ML-HSE gives RbAm2F8 (space group C2/m) an estimated E<sub>g</sub> of 0.0 eV. ML-HSE predicts that Rb2TeOF4 (space group Cmcm) has an estimated E<sub>g</sub> of 6.5 eV. ML-HSE gives rubidium thallium chromium fluoride (Rb<sub>2</sub>TlCrF<sub>6</sub>) (space group Fm-3m) an estimated E<sub>g</sub> of 5.5 eV. ML-HSE gives Ba<sub>7</sub>Sr<sub>6</sub>As<sub>8</sub>Pt<sub>7</sub> (space group I-42m) an estimated E<sub>g</sub> of 0.1 eV. ML-HSE gives Zn<sub>4</sub>Te<sub>3</sub>O (space group P2<sub>1</sub>) an estimated E<sub>g</sub> of 1.4 eV. ML-HSE gives potassium beryllium oxide (K<sub>6</sub>BeO<sub>4</sub>) (space group C2/c) an estimated E<sub>g</sub> of 3.1 eV. ML-evGW0 predicts that CaP2S6 (space group C2/c) has an estimated E<sub>g</sub> of 4.1 eV. ML-evGW0 gives potassium calcium bismuth fluoride (KCaBiF<sub>6</sub>) (space group P-6) an estimated E<sub>g</sub> of 8.5 eV. ML-HSE predicts that CdVS4 (space group P2/m) has an estimated E<sub>g</sub> of 0.2 eV. ML-HSE gives CsCo4(PO4)3 (space group P21) an estimated E<sub>g</sub> of 4.6 eV. ML-HSE predicts that TlGaO<sub>2</sub>(OH)<sub>2</sub> (space group Cm) has an estimated E<sub>g</sub> of 2.6 eV. ML-HSE gives Sr6Ca9Y7Te18Se4 (space group P4mm) an estimated E<sub>g</sub> of 0.0 eV. ML-HSE predicts that MgSiHgGeSe<sub>6</sub> (space group P2<sub>1</sub>) has an estimated E<sub>g</sub> of 2.2 eV. ML-HSE predicts that LaNiRuAg (space group F-43m) has an estimated E<sub>g</sub> of 0.0 eV. ML-HSE gives SrTa<sub>3</sub>InCu<sub>2</sub>Se<sub>2</sub>S<sub>4</sub> (space group I4mm) an estimated E<sub>g</sub> of 0.0 eV. ML-HSE gives C<sub>19</sub>H<sub>13</sub>N<sub>3</sub> (space group P-1) an estimated E<sub>g</sub> of 2.7 eV. ML-HSE predicts that calcium tin iodide (Ca<sub>4</sub>SnI<sub>4</sub>) (space group C2/m) has an estimated E<sub>g</sub> of 0.9 eV. ML-HSE predicts that dinickel diphosphate (Ni<sub>2</sub>P<sub>2</sub>O<sub>7</sub>) (space group Cm) has an estimated E<sub>g</sub> of 5.2 eV. ML-G0W0 with spin-orbit coupling gives CaMgSn<sub>3</sub>Ge<sub>7</sub>Te<sub>12</sub> (space group R-3m) an estimated E<sub>g</sub> of 0.5 eV. ML-HSE gives CsIBr<sub>4</sub> (space group C2/c) an estimated E<sub>g</sub> of 2.9 eV. ML-HSE predicts that K<sub>2</sub>(H<sub>2</sub>O<sub>2</sub>)(MoF<sub>6</sub>)<sub>2</sub> (space group P-1) has an estimated E<sub>g</sub> of 5.1 eV. ML-HSE predicts that Sr4AsPBr2 (space group P2/m) has an estimated E<sub>g</sub> of 2.0 eV. ML-HSE predicts that UO<sub>2</sub>(Ca<sub>2</sub>O<sub>4</sub>)·3H<sub>2</sub>O (space group P2<sub>1</sub>/c) has an estimated E<sub>g</sub> of 4.1 eV. ML-HSE gives gadolinium scandium germanide (Gd<sub>2</sub>ScGe<sub>2</sub>) (space group P4/mbm) an estimated E<sub>g</sub> of 0.0 eV.